Values estimated by a neural network for real and hypothetical materials (not simulated directly)

[ML-r²SCAN] Mg2MnN3 (space group Cmc21): binding energy of the hole polaron = 97 meV
[ML-r2SCAN+rVV10 and r2SCAN] RbCu3Se2 (space group P-3m1): binding energy of the hole polaron = 19.5 meV
[ML-r²SCAN] BaLa2S4 (space group Fd-3m): binding energy of the hole polaron = 116 meV
[ML-r²SCAN] Ba6Mg5As5P5O4 (space group P222): binding energy of the hole polaron = 52 meV
[ML-r²SCAN] Ca2SnGeN4 (space group Pmn21): binding energy of the hole polaron = 160 meV
[ML-r²SCAN] erbium aluminum garnet (space group Pmmm): binding energy of the hole polaron = 379 meV
[ML-r2SCAN+rVV10 and r2SCAN] rubidium monoxide (space group R-3m): binding energy of the hole polaron = 261 meV
[ML-r2SCAN+rVV10 and r2SCAN] Ca3USc2P6 (space group C2/m): binding energy of the hole polaron = 29 meV
[ML-r²SCAN] Pd3SnO8 (space group I-42m): binding energy of the hole polaron = 77 meV
[ML-r²SCAN] C3SiO8 (space group I-42m): binding energy of the hole polaron = 437 meV
[ML-r²SCAN] Rb2Cu2GeS4 (space group P2/c): binding energy of the hole polaron = 83 meV
[ML-r²SCAN] GdScO2Se (space group P21/m): binding energy of the hole polaron = 114 meV
[ML-r²SCAN] samarium niobate (space group I41/a): binding energy of the hole polaron = 277 meV
[ML-r2SCAN+rVV10 and r2SCAN] Ca2Mn4SeS3O22 (space group Cm): binding energy of the hole polaron = 301 meV
[ML-r²SCAN] YNbS4 (space group I41/a): binding energy of the hole polaron = 44 meV
[ML-r²SCAN] BaCaSb2O5 (space group P21/c): binding energy of the hole polaron = 170 meV
[ML-r²SCAN] LaCa2ScO6 (space group R3): binding energy of the hole polaron = 315 meV
[ML-r²SCAN] BiCd2ScO6 (space group R3): binding energy of the hole polaron = 259 meV
[ML-r²SCAN] SrYNaSe2S (space group Cmcm): binding energy of the hole polaron = 72 meV
[ML-r2SCAN+rVV10 and r2SCAN] In3AsSe3 (space group Cm): binding energy of the hole polaron = 23.2 meV
[ML-r²SCAN] SrYAgSe2Te (space group Cmcm): binding energy of the hole polaron = 36 meV
[ML-r²SCAN] Cs2ZrZn2SeO4 (space group C2/m): binding energy of the hole polaron = 174 meV
[ML-r²SCAN] ZnAlAsSe (space group Pnc2): binding energy of the hole polaron = 19.9 meV
[ML-r²SCAN] RbSmPdO3 (space group C2/m): binding energy of the hole polaron = 226 meV
[ML-r²SCAN] Y5AgTe8 (space group I-4): binding energy of the hole polaron = 19.4 meV
[ML-r2SCAN+rVV10 and r2SCAN] AsOF (space group Cc): binding energy of the hole polaron = 231 meV
[ML-r2SCAN+rVV10 and r2SCAN] TmMgScCS2 (space group P3m1): binding energy of the hole polaron = 49 meV
[ML-r2SCAN+rVV10 and r2SCAN] antimony(III) oxyfluoride (space group P21): binding energy of the hole polaron = 226 meV
[ML-r2SCAN+rVV10 and r2SCAN] Na2W3Se3S16 (space group I41/acd): binding energy of the hole polaron = 37 meV
[ML-r²SCAN] scandium niobate (space group P1): binding energy of the hole polaron = 389 meV
[ML-r²SCAN] ScNaTeS (space group P21): binding energy of the hole polaron = 43 meV
[ML-r2SCAN+rVV10 and r2SCAN] Ag6TaNbSe8 (space group P-4m2): binding energy of the hole polaron = 5.6 meV